Estimated by a model fitted to DFT

{"compound": "MgAu (100) deposited on Bi2Al4O9 (100)", "method": "surrogate r2SCAN+rVV10", "remark": "this method failed a lab check: work of separation", "ideal work of separation (W_sep) [J/m2]": 0.4}
{"compound": "Hf(0001) on Ga2O3(010) (β-gallia structure)", "method": "surrogate r2SCAN+rVV10", "remark": "this method failed a lab check: a work of adhesion's change between two substrates", "separation work [J/m2]": 4.26}
{"compound": "PdCu3 (110) deposited on Mg2GeO4 (110)", "method": "surrogate r2SCAN+rVV10", "remark": "this method failed a lab check: work of separation", "ideal work of separation (W_sep) [J/m2]": 1.49}
{"compound": "CoSn (10-10) deposited on SeO2 (100)", "method": "surrogate r2SCAN+rVV10", "remark": "this method failed a lab check: work of separation", "ideal work of separation (W_sep) [J/m2]": 1.43}
{"compound": "monoclinic MoO2 (010) deposited on PaAs (100)", "method": "surrogate r2SCAN+rVV10", "ideal work of separation (W_sep) [J/m2]": 2.27}
{"compound": "Mo (110) deposited on TlSbTe2 (0001)", "method": "surrogate r2SCAN+rVV10", "remark": "this method failed a lab check: work of separation", "ideal work of separation (W_sep) [J/m2]": 0.87}
{"compound": "Pt2Si (101) deposited on tetragonal PbTiO3 (100)", "method": "surrogate r2SCAN+rVV10", "remark": "this method failed a lab check: work of separation", "ideal work of separation (W_sep) [J/m2]": 1.07}
{"compound": "YCu5 (10-10) deposited on Cu3Al (021)", "method": "surrogate r2SCAN+rVV10", "ideal work of separation (W_sep) [J/m2]": 2.93}
{"compound": "K (110) bonded to lithiophosphate-type Li3PO4 (010)", "method": "surrogate r2SCAN+rVV10", "remark": "this method failed a lab check: a work of adhesion's change between two substrates", "separation work [J/m2]": 0.37}
{"compound": "P6/mmm Li3N(11-20) on Pmn21 Cu2MgSiSe4(010)", "method": "surrogate r2SCAN+rVV10", "ideal work of separation (W_sep) [J/m2]": 1.47}
{"compound": "Im-3m Fe(110) on P-31m Ta2N(10-10)", "method": "surrogate r2SCAN+rVV10", "ideal work of separation (W_sep) [J/m2]": 3.99}
{"compound": "R-3m Ba3Nb2O8(0001) on R-3m NaRhO2(0001)", "method": "surrogate r2SCAN+rVV10", "ideal work of separation (W_sep) [J/m2]": 1.54}
{"compound": "Fm-3m ZrB12(100) on Fm-3m SrTe(100)", "method": "surrogate r2SCAN+rVV10", "remark": "this method failed a lab check: work of separation", "ideal work of separation (W_sep) [J/m2]": 0.86}
{"compound": "YP (100) deposited on ZnSnP2 (100)", "method": "surrogate r2SCAN+rVV10", "remark": "this method failed a lab check: work of separation", "ideal work of separation (W_sep) [J/m2]": 0.7}
{"compound": "WC (10-11) deposited on TaB (111)", "method": "surrogate r2SCAN+rVV10", "ideal work of separation (W_sep) [J/m2]": 5.7}
{"compound": "TiSi2 (111) (Fddd) deposited on Ti5Te4 (110)", "method": "surrogate r2SCAN+rVV10", "ideal work of separation (W_sep) [J/m2]": 0.92}
{"compound": "P63/mmc ScTe(10-10) on P63/mmc Ru(0001)", "method": "surrogate r2SCAN+rVV10", "ideal work of separation (W_sep) [J/m2]": 1.75}
{"compound": "NbIr (101) deposited on ZrGeO4 (001)", "method": "surrogate r2SCAN+rVV10", "remark": "this method failed a lab check: work of separation", "ideal work of separation (W_sep) [J/m2]": 2.1}
{"compound": "Ti2GaN (0001) deposited on TlInS2 (0001)", "method": "surrogate r2SCAN+rVV10", "remark": "this method failed a lab check: work of separation", "ideal work of separation (W_sep) [J/m2]": 0.96}
{"compound": "BaGeF6 (01-12) deposited on ZnSe (110)", "method": "surrogate r2SCAN+rVV10", "ideal work of separation (W_sep) [J/m2]": 0.36}
{"compound": "Fm-3m Al(111) on I4/mmm Sr4P2O(101)", "method": "surrogate r2SCAN+rVV10", "remark": "this method failed a lab check: work of separation", "ideal work of separation (W_sep) [J/m2]": 1.07}
{"compound": "Im-3m W(110) on Fm-3m Pd(100)", "method": "surrogate r2SCAN+rVV10", "ideal work of separation (W_sep) [J/m2]": 5.29}
{"compound": "P21/c Co2Al9(101) on F-43m AlSb(110)", "method": "surrogate r2SCAN+rVV10", "remark": "this method failed a lab check: work of separation", "ideal work of separation (W_sep) [J/m2]": 1.57}
{"compound": "Nb3Ge (110) deposited on PbS (110)", "method": "surrogate r2SCAN+rVV10", "remark": "this method failed a lab check: work of separation", "ideal work of separation (W_sep) [J/m2]": 2.78}